Rough figures, taken from calculations and perturbed at random

approximate HSE06 gives a vacant N site adjacent to one Fe atom in place of a host Ga atom in wurtzite GaN a location of ε(+2/+1) above the valence band edge of 0.62 eV.
approximate HSE06 predicts that Mg replacing a Hf atom in monoclinic HfO2 [P21/c] (remark: the host may rearrange around Mg_Hf(+1)) has an energy of the +1/0 transition above the valence band top of 1.07 eV.
approximate HSE06 gives C on Si's site next to interstitial F in quartz (SiO2) [P3221] (remark: some electrons of C_Si–F_i(-3) may be the host's own; C_Si–F_i(-3) may not be converged; C_Si–F_i can rearrange into a lower defect) a transition level above valence band (-2/-3) of 7.2 eV.
approximate HSE06 gives the N_O substitutional defect immediately neighbouring an empty Al lattice site in alpha-Al2O3 (remark: N_O–v_Al(-4) may not be converged; N_O–v_Al can rearrange into a lower defect) a transition level above valence band (-3/-4) of 4.31 eV.
approximate HSE06 gives La on Zr's site next to Sr on Zr's site in monoclinic ZrO2 [P21/c] (remark: the host may rearrange around La_Zr–Sr_Zr(0); the host may rearrange around La_Zr–Sr_Zr(-1)) a transition level above valence band (0/-1) of 0.31 eV.
approximate HSE06 predicts that a complex of the Si_Ga substitutional defect and the Se_As substitutional defect at nearest-neighbour separation in zinc-blende GaAs [F-43m] has a ε(+2/0) − E_V of 1.32 eV.
approximate HSE06 gives the N-on-O substitution next to N at a site normally held by O in crystalline InGaZnO4, with Ga and Zn ordered in rows (remark: N_O–N_O(+4) can rearrange into a lower defect; N_O–N_O(+4) may not be converged; N_O–N_O(+3) may not be converged) a ε(+4/+3) referenced to the valence band edge of 1.11 eV.
approximate HSE06 gives Sr at a Hf site beside a Sc_Hf substitution in Hf0.5Zr0.5O2 in hafnia's polar orthorhombic form, with Hf and Zr in alternate (001) planes a thermodynamic charge transition level (-1/-3) from the valence band of 1.44 eV.
approximate HSE06 gives the Ga vacancy in β-Ga2O3 (remark: v_Ga(+1) can rearrange into a lower defect; the host may rearrange around v_Ga(+1); v_Ga can rearrange into a lower defect) a +1/-1 ionization level above the VBM of 0.94 eV.
approximate HSE06 predicts that a complex of Mg on the Si site and a N_C substitution in 4H-SiC has a transition level above valence band (0/-1) of 0.42 eV.
approximate HSE06 predicts that a complex of a hydrogen atom at an interstitial site and a hydrogen interstitial in zinc-blende AlAs [F-43m] (remark: at or just beyond a band edge in HSE06) has a location of ε(0/-2) above the valence band edge of 1.8 eV.
approximate HSE06 predicts that the first-neighbour pair formed by an extra H atom between lattice sites and Se occupying one Si site in diamond cubic Si has a position of the +1/0 level above the VBM of 1.48 eV.